Estimates, from a fitted model

For each compound: ML-estimated elastic constant C11 [GPa]; ML-estimated bulk modulus [GPa]; ML-estimated Debye temperature [K]; ML-estimated thermal conductivity [W m⁻¹ K⁻¹]
Nd3Al3Re4O23 | 154 76 362 2.61
Fe0.2Mn0.8B2 | 498 185 836 30.9
PrFe2Al2C | 235 123 438 3.94
Ho3ScS6 (space group No. 148) | 120 74 290 1.82
RuC2 | 521 318 732 67
Pr3Hf | 61 37.9 161 9.7
MnSn (space group P213) | 104 64 295 8.0
Fe0.35Pd7.65 | 228 193 279 54